Estimates, from a fitted model

Each compound, then its ML-estimated band gap [electron volts]
MnO6Tb2Zn is 2.17
BiS3Sc is 1.21
Ta2FeSiO8 is 2.55
CsSe8Te3Y is 1.25
NaNb0.13V0.87O3 is 2.93
Ge3I2O9Sr4 is 4.18
Sr2CdMoO6 is 2.71
R-3 SiBiTe2.25Se0.75 is 0.35